Approximate values from a learned model (not first-principles results)

With ML-r²SCAN with HSE06 band edges, we obtain for a VCoSi contact to 3C-SiC(110) (remark: this method failed a lab check) an electron Schottky barrier of 0.46 eV.
With ML-r²SCAN with HSE06 band edges, we obtain for an ErH2 contact to AlGaN2(10-10) (remark: this method failed a lab check; 4f levels left out) an electron Schottky barrier of 1.52 eV.
Calculations on a TaNi2 contact to Si(111), with Te segregation with ML-r²SCAN with HSE06 band edges (remark: this method failed a lab check) yield an electron Schottky barrier of 0.34 eV.
Calculations on ErAu2 on GaP(110) with ML-r²SCAN with HSE06 band edges (remark: this method failed a lab check; 4f levels left out) yield an electron Schottky barrier of 1.16 eV.
With ML-r²SCAN with HSE06 band edges, we obtain for a Zr2Si contact to diamond(110) (remark: this method failed a lab check) an electron Schottky barrier of 4.29 eV.
With ML-r²SCAN with HSE06 band edges, we obtain for a Zr2Ga contact to InGaAs2(110) (remark: this method failed a lab check) an electron Schottky barrier of -0.17 eV.
With ML-r²SCAN with HSE06 band edges, we obtain for a PdCu contact to Si(001), with Se segregation (remark: this method failed a lab check) an electron Schottky barrier of 0.42 eV.
With ML-r²SCAN with HSE06 band edges, we obtain for a NbH2 contact to c-BN(110) (remark: this method failed a lab check) an electron Schottky barrier of 3.19 eV.
Calculations on a Mg contact to c-BN(001) with ML-r²SCAN with HSE06 band edges (remark: this method failed a lab check) yield an electron Schottky barrier of 3.11 eV.
With ML-r²SCAN with HSE06 band edges, we obtain for a VIr3 contact to β-Ga2O3(001) (remark: this method failed a lab check) an electron Schottky barrier of 0.59 eV.
Calculations on a Sc5Si3 contact to Si(001), with Ti segregation with ML-r²SCAN with HSE06 band edges (remark: this method failed a lab check) yield an electron Schottky barrier of 0.18 eV.
Calculations on a Hf2Ni contact to c-BN(110) with ML-r²SCAN with HSE06 band edges (remark: this method failed a lab check) yield an electron Schottky barrier of 3.25 eV.